Predictions of a model fitted to DFT for real and hypothetical materials

Rh(001) on GaPO4(01−12) (berlinite structure) by ML-r²SCAN+rVV10 with HSE06 band edges => electron barrier 2.7 eV
Ge3S8Se3W4 in P3, (01-12) surface by ML-r²SCAN => surface energy 1.2 J/m2
monolayer Bi2Te3 on Pd(110) by ML-r²SCAN+rVV10 with HSE06 band edges (remark: this method failed a lab check) => electron barrier -0.3 eV
Nb2O6Sn in C2/c, nitrogen on the oxygen site (NO) by ML-r²SCAN with HSE06 band edges (remark: further charges may be stable) => transition level above valence band (0/-1) 0.4 eV
Ga0.0625Al0.9375As/Hg0.5Zn0.5S0.3125Se0.6875 (substrate: GaAs(001)) by ML-HSE06 + spin-orbit coupling (remark: this method failed a lab check) => hole barrier from the first layer into the second 0.1 eV
CsNdTe2 in P63/mmc by ML-r²SCAN+rVV10 (remark: without LO-TO splitting) => highest zone-center phonon 150 cm-1
In0.9375Al0.0625As0.9375Sb0.0625/Cd0.75Mg0.25S0.6875Se0.3125 on InP(001) by ML-HSE06 + spin-orbit coupling (remark: this method failed a lab check) => electron barrier from the first layer into the second 0.4 eV
non-crystalline Si19.7Ca9.5Al8.7O62 by ML-r²SCAN+rVV10 (remark: a learned potential made the glass) => Young's modulus 76 GPa